Compound	Symmetry	Method	Shear modulus G [GPa]
Cu2Sc	R-3m, no. 166	ML-r2SCAN	39.6
La3Ga4As6S10	P-4, no. 81	ML-r2SCAN	23.9
Mn2TiSn	P6_3/mmc, no. 194	ML-r2SCAN+rVV10	50
La3Zr2Zn12Ni4	Pbam, no. 55	ML-r2SCAN	41.5